Calculated results with some random noise added

rutile GeO2 [P42/mnm], vacancy of Ge next to interstitial H by approximate HSE06 (remark: the host may rearrange around v_Ge–H_i(0); v_Ge–H_i can rearrange into a lower defect) → transition level above valence band (0/-2) 1.81 eV
HfZrO4 [Pc], C on O's site next to C on O's site, an ordered alloy by approximate HSE06 (remark: the host may rearrange around C_O–C_O(+6); C_O–C_O(+6) may not be converged; a level of C_O–C_O may be missing) → transition level above valence band (+6/+4) 1.45 eV
quartz (O2Si) [P3221, no. 154], O-site S complexed with the Na interstitial (S_O–Na_i) by approximate HSE06 → transition level above valence band (0/-1) 5.39 eV
monoclinic O2Zr [P21/c, no. 14], Zr-site Si complexed with a missing O atom (Si_Zr–v_O) by approximate HSE06 → transition level above valence band (+2/0) 3.96 eV